ML estimates for possibly hypothetical materials (not first-principles results)

Within ML-r²SCAN, Ga8Mg7O24 (C2/m, No. 12) is found to have an optical permittivity ε_opt of 3.26.

Within ML-r2SCAN and r2SCAN+rVV10, Sr3GeSe4 (P-1) is found to have an optical permittivity ε_opt of 6.00.

Mg6Mn3V4P6O34 (P21/c) was studied in ML-HSE06, where its optical permittivity ε_opt equals 3.16.

Within ML-HSE06, EuLaO3 (R-3c, No. 167) is found to have an optical permittivity ε_opt of 4.05.

Within ML-r2SCAN+U and HSE06, AlF5Fe (C2/m, No. 12) is found to have an optical permittivity ε_opt of 2.07.

Within ML-r²SCAN, KGdMo2O8 (Pbcn) is found to have an optical permittivity ε_opt of 3.34.

Cu3S2Se2V (Pmn21, No. 31) was studied in ML-r²SCAN, where its r2SCAN electronic dielectric constant equals 9.7.

Within ML-HSE06, MoN4Sr2Zn (Pmn21, No. 31) is found to have an optical permittivity ε_opt of 5.20.